Estimates, from a fitted model

# ML-estimated enthalpy of formation from the elements [eV/atom]; ML-estimated thermal conductivity λ [W/(m K)]
Sm4Mg2Ge4SiFe2 is -0.68 1.54
Ba3Si8 is -0.38 7.1
RuSi2 is -0.50 16.8
DySBr is -2.29 2.11
AsNO is -0.47 11.8
Ni2GaCo is -0.26 49.9
W2NbNaO7 is -2.35 3.35
Ag3HSe2 is -0.09 0.383
Fe0.3Co0.7N0.91 is -0.06 23.8
F6Li2Ni is -2.34 3.00
In2S2Se is -0.70 1.70
SnHfSe4 is -0.94 2.19
Sn2As6Se13 is -0.22 0.93
GaYb4Se8 is -1.68 0.90
Zn24Y5 is -0.37 33.8
Ir5Gd is -0.28 22.2
CuSn3 is -0.04 40.1
Na0.75Cd0.03Co0.97O2 is -1.48 6.3
WRb3O3N (space group Pmn2_1) is -1.77 1.00
Mg3KBrO6 is -1.99 2.01
SnEu is -0.81 8.3
I2K8O6S is -1.85 0.97
Al2BaH6O7 is -2.09 1.61
Ba2AsCl is -1.92 1.50
HS is -0.12 2.67
YbAs2 is -0.95 5.4
Mo3W2Eu6O24 is -2.87 3.33
LuO (space group Fm-3m) is -3.09 27.7
RuZn is -0.07 51
ZnNaN is -0.23 7.1
Al0.4Sc0.6N is -1.90 9.0
C6Rh7 is 0.12 18.4